Machine-learning estimates for possibly hypothetical materials.

[ML-GGA-PBEsol] Ag3P8Ti (Cmme): modulus of rigidity (G) = 38.2 GPa